# Values estimated by a neural network (not calculations)

Hg0.125Zn0.4375Cd0.4375S0.4375Te0.5625–ZnMgTe (Zn content 31.25%) heterointerface on GaSb(001) by ML-HSE06 + spin-orbit coupling (remark: this method failed a lab check) → conduction band step from the first layer to the second layer 1.16 eV